Approximate values from a learned model for possibly hypothetical materials:

Ga5In2 [C2/c] by ML-r2SCAN -> estimated VBM–CBM gap 0.00 eV
Ba3SrSi2 [P21/m], (100) surface by ML-r2SCAN -> ionization potential 1.80 eV
TaP (101) [I4_1md] on top of Si3Ge (210) [P-4m2] [diamond structure (310)] by ML-r2SCAN+rVV10 (remark: this method failed a lab check) -> ideal work of separation (W_sep) 2.50 J/m²
Ba3P6N2O22 [C2/m] by ML-r2SCAN -> average electron effective mass 29 m0
Y3ONSe2 [C2/m, no. 12], (20-1) facet, from the bulk band edges by ML-r2SCAN -> ionization potential 5.34 eV
niobium oxynitride [P2_1/c, no. 14], point defect Ti_Nb by ML-r2SCAN with HSE06 band edges (remark: further charges may be stable) -> (+/0) defect level above the top of the valence band 0.46 eV
Si2Ni3Pd [Amm2, no. 38] by ML-r2SCAN (remark: without LO-TO splitting) -> top zone-centre optical mode 415 cm^-1
non-crystalline Ge–Si–Se (48 at.% Ge, 10 at.% Si and 42 at.% Se) by an ML model of a learned potential -> density 4.39 g/cm^3
SrAg2Sn2 [I4/mmm], neutral Sn vacancy, Sn-rich by ML-r2SCAN -> formation energy 1.31 eV
TcZr gate on a-ZrO2 by ML-r2SCAN (remark: a learned potential made the glass) -> work of separation W_sep without relaxation 3.79 J/m²
P21/m TiS3(001) on Cmcm ZrSi(010) by ML-r2SCAN+rVV10 (remark: this method failed a lab check) -> ideal work of separation (W_sep) 1.11 J/m²
InAl3Na2Cs2Te4S4 [P2_1/m, no. 11] by ML-r2SCAN+rVV10 -> average electron effective mass 0.63 m0
Mn8K8Br21F3 [P2, no. 3] by ML-HSE06 -> high-frequency relative permittivity 3.04
PdNi12Cu4Co4 [P-4, no. 81] by ML-r2SCAN -> plasma frequency ωp 5.35 eV
SiO2/HfO2 (amorphous, oxide dipole layer with Ho/Yb = 50/50, Ho + Yb dose: 10.9×10¹⁴ atoms/cm²) by ML-r2SCAN (remark: a learned potential made the glass; this method failed a lab check; the HfO2 is largely crystalline) -> Vth shift -0.318 V
ZnAgLaTeO6 [P2_1, no. 4], one lanthanum and one zinc atom with their lattice sites swapped, charge: 0 by ML-r2SCAN -> swap energy ΔE_swap for two nearby atoms 2.09 eV
interface between Ni2In3 and β-Ga2O3 (001) by ML-r2SCAN with HSE06 band edges (remark: this method failed a lab check) -> n-SBH 0.96 eV
PdNiY4 [C2/c, no. 15], (001) facet by ML-r2SCAN -> E_vac − EF 3.04 eV
ScYSiS [P1, no. 1], point defect V_Sc⁰, Sc-rich by ML-r2SCAN -> formation energy 3.37 eV
film of Ag (001) on β-gallia-structured Ga2O3 (010) by ML-r2SCAN+rVV10 (remark: this method failed a lab check) -> separation work 1.28 J/m²
W [Pm-3n], dilute Cu solute by ML-r2SCAN -> heat of solution ΔH_sol from the pure element 1.23 eV
Co5Ta4As5 [I-4, no. 82] by ML-r2SCAN and r2SCAN+rVV10 -> low-frequency dielectric constant 24.2
In3PtPd2Ti3Li2 [Imm2, no. 44] by ML-HSEsol -> low-frequency dielectric constant 29.4
MgCdS2 [I-42d, no. 122], (100) facet by ML-r2SCAN -> ionization potential 6.48 eV